Estimates, from a fitted model

Columns: ML-estimated highest Raman-active frequency [cm⁻¹]; ML-estimated Young's modulus [GPa]
AgNiC₂: 1300, 138
TbCo2O5: 730, 201
Mo₃Cs₂: 310, 29.0
Ir₄CeGe₁₂: 280, 133
Fddd RbVK₂S₄: 480, 19.9
AlBa₃O₄Br: 720, 85
MnYPF: 410, 113
SbTeNb: 250, 159
MnSi2: 480, 291
NaRbF₃: 390, 28.7
Fm-3m LiBr0.3Cl0.7: 230, 47.7
Sn₃SbO₄F₃: 780, 48.5
Sn₆Ce: 170, 65
P₂Eu₃S₈: 550, 49.9
LuH1.96Ga0.01N0.01: 1200, 139
KAgGe₂N₂: 780, 83
Na2MgBr4: 250, 27.2
CaGa6: 250, 67
HoNd₇O₁₂: 570, 148
Ba₁.₈₄Cu₀.₁₆Se₂.₆₅: 230, 45.1
AgP6F5: 640, 32.1
Al₁.₆Sc₀.₄O₃: 840, 277
As₀.₉₅Ge₀.₀₅: 290, 60
GdAl₃Yb₄O₁₂: 770, 236
CdSe₂Cl: 260, 32.0
Ag₄Rb₆S₁₄W₃: 460, 22.4
Ga₄In₆CaSr₄O₂₀: 700, 153
K2TeC2: 1500, 28.6
Gd3ScSe3O3: 510, 103
Fm3̄m Ge₀.₂₃₆Sn₀.₇₂₄Ni₀.₀₄Te₀.₉₇S₀.₀₃: 120, 52
Fe₂.₆H₀.₄O₄: 1100, 182
Ba₀.₉₅Sr₀.₀₅MoO₄: 890, 69